Machine-learning estimates, not calculations

{"formula": "face-centered cubic Pd(111)/L12 Ni3Si(111) interface", "xc": "estimated r2SCAN+rVV10", "separation work [J m-2]": 4.09}
{"formula": "pyrochlore Bi2Ir2O7(100)/TiAl3-type NbGa3(112) interface", "xc": "estimated r2SCAN+rVV10", "separation work [J m-2]": 2.64}
{"formula": "orthorhombic RuB2(110)/cubic SrTiO3(100) interface", "xc": "estimated r2SCAN+rVV10", "remark": "this method failed a lab check: work of separation", "separation work [J m-2]": 1.62}
{"formula": "pyrite CuS2(100)/rhombohedral CuInO2(11-20) interface", "xc": "estimated r2SCAN+rVV10", "remark": "this method failed a lab check: work of separation", "separation work [J m-2]": 0.73}
{"formula": "Fm-3m Ca(100) on Pm-3m LuMg(100)", "xc": "estimated r2SCAN+rVV10", "separation work [J m-2]": 1.28}
{"formula": "tetragonal Zr9S2(101)/hexagonal NiAs(10-10) interface", "xc": "estimated r2SCAN+rVV10", "separation work [J m-2]": 3.6}
{"formula": "Fm-3m TbN(100) on R-3c IrF3(10-14)", "xc": "estimated r2SCAN+rVV10", "separation work [J m-2]": 3.27}
{"formula": "NaCl-type PaN(100)/cubic SnF3(110) interface", "xc": "estimated r2SCAN+rVV10", "remark": "this method failed a lab check: work of separation", "separation work [J m-2]": 2.61}
{"formula": "hexagonal ZnS(0001)A/hexagonal SrCuAs(0001) interface", "xc": "estimated r2SCAN+rVV10", "separation work [J m-2]": 0.81}
{"formula": "delafossite PtCoO2(11-20)/tetragonal Ta2B(101) interface", "xc": "estimated r2SCAN+rVV10", "separation work [J m-2]": 4.39}
{"formula": "monoclinic Nb6C5(11-1)/tetragonal FePt(101) interface", "xc": "estimated r2SCAN+rVV10", "separation work [J m-2]": 3.19}
{"formula": "oP10-CrB4(001)/hexagonal Be(10-11) interface", "xc": "estimated r2SCAN+rVV10", "separation work [J m-2]": 3.84}
{"formula": "Cu3Au(111) coating on SnO2(110)", "xc": "estimated r2SCAN+rVV10", "remark": "this method failed a lab check: a work of adhesion's change between two substrates", "ideal work of separation (W_sep) [J m-2]": 1.55}
{"formula": "body-centered cubic Na(110)/hexagonal BaAgP(11-20) interface", "xc": "estimated r2SCAN+rVV10", "remark": "this method failed a lab check: work of separation", "separation work [J m-2]": 0.73}
{"formula": "cubic Nb3Ge(100)/γ-Ni(100) interface", "xc": "estimated r2SCAN+rVV10", "separation work [J m-2]": 4.08}
{"formula": "hexagonal NbSe2(0001)/tetragonal BaZrN2(001) interface", "xc": "estimated r2SCAN+rVV10", "remark": "this method failed a lab check: work of separation", "separation work [J m-2]": 0.92}
{"formula": "orthorhombic PdGe(101)/orthorhombic MoGe2(100) interface", "xc": "estimated r2SCAN+rVV10", "separation work [J m-2]": 3.24}
{"formula": "antiferroelectric PbZrO3(001)/cubic NbRuSb(100) interface", "xc": "estimated r2SCAN+rVV10", "separation work [J m-2]": 1.51}
{"formula": "P213 PtAl(110) on F-43m BAs(110)", "xc": "estimated r2SCAN+rVV10", "remark": "this method failed a lab check: work of separation", "separation work [J m-2]": 2.44}
{"formula": "tetragonal Ta2Si(101)/hexagonal Re(0001) interface", "xc": "estimated r2SCAN+rVV10", "separation work [J m-2]": 4.96}
{"formula": "wurtzite-stannite Cu2HgSiSe4(010)/trigonal SrMg2As2(10-11) interface", "xc": "estimated r2SCAN+rVV10", "separation work [J m-2]": 0.5}
{"formula": "P42/ncm AuBr(001) on Fm-3m MgS(100)", "xc": "estimated r2SCAN+rVV10", "separation work [J m-2]": 0.21}
{"formula": "Cmcm ZrGe2(010) on P42/mnm MoO2(001)", "xc": "estimated r2SCAN+rVV10", "separation work [J m-2]": 2.42}
{"formula": "body-centered cubic Mo(110)/cubic SrMg(100) interface", "xc": "estimated r2SCAN+rVV10", "separation work [J m-2]": 2.26}
{"formula": "hexagonal C(0001)/orthorhombic VB(111) interface", "xc": "estimated r2SCAN+rVV10", "separation work [J m-2]": 0.31}
{"formula": "tetragonal NbPd3(001)/cubic Cu3TaSe4(100) interface", "xc": "estimated r2SCAN+rVV10", "remark": "this method failed a lab check: work of separation", "separation work [J m-2]": 1.85}
{"formula": "tetragonal MoSi2(001)/trigonal ZrS2(0001) interface", "xc": "estimated r2SCAN+rVV10", "remark": "this method failed a lab check: work of separation", "separation work [J m-2]": 0.8}
{"formula": "Immm V3B4(110) on P63/mmc MnSb(10-10)", "xc": "estimated r2SCAN+rVV10", "separation work [J m-2]": 2.47}
{"formula": "tetragonal CoPt(001)/B2 ThTe(110) interface", "xc": "estimated r2SCAN+rVV10", "separation work [J m-2]": 3.57}
{"formula": "Pmmn Cu3Sn(021) on Cmmm BiTi8O7(010)", "xc": "estimated r2SCAN+rVV10", "separation work [J m-2]": 1.54}
{"formula": "cubic LuMg(100)/hexagonal Ta5N6(10-10) interface", "xc": "estimated r2SCAN+rVV10", "separation work [J m-2]": 5}
{"formula": "Zn(0001) coating on ZnF2(100)", "xc": "estimated r2SCAN+rVV10", "remark": "this method has passed no lab check, and failed one on pairs that react", "ideal work of separation (W_sep) [J m-2]": 0.32}